Surrogate-model predictions

{"formula": "film of TaN(10-10) (P-6m2) on CoGa3(001)", "xc": "surrogate r²SCAN+rVV10", "ideal work of separation (W_sep) [J/m²]": 2}
{"formula": "film of TiW(100) [bcc (100)] on TiO2(100) (P42/mnm)", "xc": "surrogate r²SCAN+rVV10", "remark": "this method failed a lab check: work of separation", "ideal work of separation (W_sep) [J/m²]": 2.49}
{"formula": "Fddd TiSi2(010) on P-3m1 La2O2S(0001)", "xc": "surrogate r²SCAN+rVV10", "remark": "this method failed a lab check: work of separation", "ideal work of separation (W_sep) [J/m²]": 1.15}
{"formula": "film of ZrGe(001) on PrHg(110)", "xc": "surrogate r²SCAN+rVV10", "ideal work of separation (W_sep) [J/m²]": 1.86}
{"formula": "film of PdTe2(0001) on NbTe4(100)", "xc": "surrogate r²SCAN+rVV10", "ideal work of separation (W_sep) [J/m²]": 0.39}
{"formula": "film of Na(100) on TiB2(10-11)", "xc": "surrogate r²SCAN+rVV10", "ideal work of separation (W_sep) [J/m²]": 1.25}
{"formula": "film of Co2Si(100) on KI(110)", "xc": "surrogate r²SCAN+rVV10", "remark": "this method failed a lab check: work of separation", "ideal work of separation (W_sep) [J/m²]": 0.85}
{"formula": "film of V3Sb(111) on MnIr(110)", "xc": "surrogate r²SCAN+rVV10", "ideal work of separation (W_sep) [J/m²]": 4.43}
{"formula": "film of Bi4Se3(0001) on ZrGe2(001)", "xc": "surrogate r²SCAN+rVV10", "ideal work of separation (W_sep) [J/m²]": 0.69}
{"formula": "film of ZrB2(0001) on cubic ZrO2(111)", "xc": "surrogate r²SCAN+rVV10", "remark": "this method failed a lab check: work of separation", "ideal work of separation (W_sep) [J/m²]": 2.26}
{"formula": "Pnma SnS(100) on R-3m RbLaO2(0001)", "xc": "surrogate r²SCAN+rVV10", "ideal work of separation (W_sep) [J/m²]": 0.22}
{"formula": "Pnnm CuSe2(010) on R-3 CaMgC2O6(10-11)", "xc": "surrogate r²SCAN+rVV10", "remark": "this method failed a lab check: work of separation", "ideal work of separation (W_sep) [J/m²]": 0.28}